Estimates, from a fitted model

Columns: ML-estimated Poisson's ratio σ; ML-estimated atomic volume [Å³]; ML-estimated modulus of rigidity [GPa]; ML-estimated highest phonon frequency [cm⁻¹]
cubic C0.87Nb0.9Ta0.1 [Fm-3m]: 0.22 11.47 190 660
Ti2GaB0.3N0.7: 0.22 13.01 110 670
rubidium tellurate (Rb2TeO4): 0.30 19.49 14 800
Hf0.25Ti0.75C0.33N0.58: 0.21 10.62 190 670
Gd3TaO7: 0.27 13.66 79 840
V0.75Mo0.25: 0.40 14.14 45 290
MnSnPt2: 0.39 16.36 39 180
Rb4Nb2S11: 0.29 27.8 9 510